Estimates for ideal, clean interfaces

the interface between Os(0001) and CdF2(110) (fluorite structure) was studied in ML-estimated r2SCAN+rVV10 (remark: this method failed a lab check: a work of adhesion's change between two substrates), where its work of separation equals 1.28 J m⁻².
LaGaO3(001) with a BeTe(110) overlayer was studied in ML-estimated r2SCAN+rVV10, where its work of separation equals 1.76 J m⁻².